Estimates, from a fitted model

# ML-estimated formation enthalpy [eV per atom]; ML-estimated temperature of fusion [K]; ML-estimated heat conductivity [W/(cm K)]
Mn<sub>3</sub>F: -0.99 1532 0.063
Ge<sub>3</sub>Ni<sub>2</sub>: -0.25 1063 0.34
I<sub>2</sub>O<sub>7</sub> (No. 15): -0.15 483 0.056
Mn<sub>6</sub>Gd: -0.10 1448 0.056
HfAl<sub>2.6</sub>As<sub>0.4</sub>: -0.50 1795 0.21
BiAg<sub>3</sub>S<sub>3</sub>: -0.21 840 0.0028
Ni<sub>2</sub>As: -0.29 1278 0.14
Ca2HfWO6 (P21/c): -3.13 2303 0.033